# Neural-network predictions for materials that may not exist

Zr6OsGe2 [Imm2]
functional: ML-r2SCAN
magnitude of the spin polarisation P at the Fermi energy: 3.4 %

La4Ga3Si [Pmm2, No. 25]
functional: ML-r2SCAN
T_D derived from the average phonon frequency: 234 K

Ta2ReFe3 [P63/mmc, No. 194]
functional: ML-r2SCAN
lowest principal unscreened plasma frequency: 2.07 eV

S12H24LaO2 [P-1, No. 2]
functional: ML-r²SCAN+rVV10 shifted to the HSE06 gap
α_direct at λ = 589 nm: 0.0 per μm